Properties predicted by machine learning for known or invented materials

## La₃ScTe₆ [R3̄]
ML-HSE06 results
predicted least direct gap with spin-orbit coupling: 2.0 eV

## Ba3IrGe3 [Cmcm]
ML-r²SCAN results
formation energy with spin-orbit coupling: -0.6 eV/atom

## HfNb2I7 [P4/mbm]
ML-r²SCAN + SOC results
conduction spin splitting: 0 meV

## Nb₃SbBi [R3̄m]
ML-r²SCAN+rVV10 results
volume: 22 Å³/atom

## C₁₂H₁₃F₃N₂O₅ [P1]
ML-r²SCAN+rVV10 results
elastic constant (C66): 8 GPa

## Ga₄Ir₂GeAs [P6̄m2]
ML-r²SCAN results
elastic constant (C44): 39 GPa

## Sc₁₆CrGe₁₅O₅₆ (101̄4) [R3̄m], from the bulk band edges
ML-HSE06 results
electron affinity: 4.8 eV

## Er₂O₂(CN₂) [P3̄m1]
ML-r²SCAN results
vibrational free energy (100 K): 84 meV/atom

## Ba2CaSnSe4 [P2/m], (100) surface, from the bulk band edges
ML-r²SCAN+rVV10 results
electron affinity: 2.2 eV

## amorphous Si72B28 oxynitride with 19% N
ML-r²SCAN with HSE06's shift results
remark: a learned potential made the glass; this method failed a lab check
refractive index at 633 nm: 1.55

## Cd₅AuS₈ [F4̄3m]
ML-r²SCAN results
mean interband ε2 from 800 to 2500 nm: 7

## TiPt2Mg2 [Pmmn]
ML-r²SCAN results
lowest plasmon: 12 eV